# Neural-network predictions (not calculations)

- orthorhombic Al₂Au₃Ba (Cmcm): ML-r2SCAN lowest of the three principal unscreened plasma energies 3.06 eV
- Cr5InBi3 (P63/mcm): ML-r2SCAN lowest of the three principal unscreened plasma energies 1.97 eV
- monoclinic Cu₃MnPd₂Zn₂ (Cm): ML-r2SCAN lowest of the three principal unscreened plasma energies 4.41 eV
- tetragonal Ca₂Ge₃Ni₄Y (P4̄m2): ML-r2SCAN lowest of the three principal unscreened plasma energies 2.43 eV
- Hf2VInNiAu (Cm): ML-r2SCAN lowest of the three principal unscreened plasma energies 1.60 eV
- Cu7Fe3 (P21/m): ML-r2SCAN lowest of the three principal unscreened plasma energies 5.22 eV
- Sr2Pt2Ge (C2/c): ML-r2SCAN lowest of the three principal unscreened plasma energies 1.99 eV
- tetragonal Au₂LaRh₂ (I4/mmm): ML-r2SCAN lowest of the three principal unscreened plasma energies 3.16 eV
- tetragonal Ge₄Ir₃PtSr₂ (P4̄m2): ML-r2SCAN lowest of the three principal unscreened plasma energies 2.10 eV
- orthorhombic As₃La₂MgPd₆Rh (Cmcm): ML-r2SCAN lowest of the three principal unscreened plasma energies 2.38 eV
- Co8Pt (I4/mmm): ML-r2SCAN lowest of the three principal unscreened plasma energies 6.42 eV
- monoclinic Fe₂Se₃ (diiron triselenide) (C2/m): ML-r²SCAN+rVV10 lowest of the three principal unscreened plasma energies 1.00 eV
- rhombohedral Al₇Cu₂LaRh₂ (R3̄m): ML-r2SCAN lowest of the three principal unscreened plasma energies 3.19 eV
- tetragonal Hf₄MnRu₃ (P4/mmm): ML-r2SCAN lowest of the three principal unscreened plasma energies 3.75 eV
- hexagonal InNb₅W₄ (P6₃/mmc): ML-r2SCAN lowest of the three principal unscreened plasma energies 2.84 eV
- monoclinic Pd₂Pt₃Sc₄ (C2/m): ML-r2SCAN lowest of the three principal unscreened plasma energies 3.27 eV
- Nd2GaAl4 (R-3m): ML-r2SCAN lowest of the three principal unscreened plasma energies 3.09 eV
- LaZr2B6 (P6/mmm): ML-r2SCAN lowest of the three principal unscreened plasma energies 4.28 eV
- LuCu4Be (R3m): ML-r2SCAN lowest of the three principal unscreened plasma energies 4.48 eV
- Sn5Cu2Pt2 (R3m): ML-r2SCAN lowest of the three principal unscreened plasma energies 5.14 eV
- monoclinic As₅Cr₂Cu₃Na₁₀ (Cm): ML-r2SCAN lowest of the three principal unscreened plasma energies 0.27 eV
- Si2FeZn2 (C2/c): ML-r2SCAN lowest of the three principal unscreened plasma energies 1.82 eV
- tetragonal AuMg₉Ru₂ (P4/mmm): ML-r2SCAN lowest of the three principal unscreened plasma energies 3.51 eV
- orthorhombic In₃Rh₂Zr (Pmc2₁): ML-r2SCAN lowest of the three principal unscreened plasma energies 1.92 eV
- tetragonal HfMn₃Sb₂ (I4mm): ML-r2SCAN lowest of the three principal unscreened plasma energies 1.58 eV
- monoclinic HfN₃NbSr (P2₁/m): ML-r2SCAN lowest of the three principal unscreened plasma energies 1.23 eV
- orthorhombic Mg₈PdTi₂ (Immm): ML-r2SCAN lowest of the three principal unscreened plasma energies 2.34 eV
- SrCa3Sc2Fe8Si6 (P-4): ML-r2SCAN lowest of the three principal unscreened plasma energies 1.03 eV
- tetragonal CaCuTaV (P4/nmm): ML-r2SCAN lowest of the three principal unscreened plasma energies 1.56 eV
- orthorhombic Ge₂La₂PdSi (Fmmm): ML-r2SCAN lowest of the three principal unscreened plasma energies 2.30 eV
- tetragonal Mo₃Ti₂Zr (P4/mmm): ML-r2SCAN lowest of the three principal unscreened plasma energies 5.01 eV
- monoclinic InIr₃Rh (C2/m): ML-r2SCAN lowest of the three principal unscreened plasma energies 2.93 eV